Estimates for ideal, clean interfaces

Formula  Method  Remark  W_sep [J/m2]
CdO(100) [Fm-3m]/SrCO3(101) [Pnma] interface  ML-r²SCAN+rVV10  -  0.61
Au(110) [Fm-3m]/Ba4As2O(001) [I4/mmm] interface  ML-r²SCAN+rVV10  this method failed a lab check: work of separation  1.75